| formula | space group | functional | result |
|---|---|---|---|
| V16CoSi7 | I422 | ML-r2SCAN | magnitude of the spin polarisation P at the Fermi energy 3.3 % |
| YTaIr2As2 | Pmn21 | ML-r2SCAN | net magnetization 0.000 μB per atom |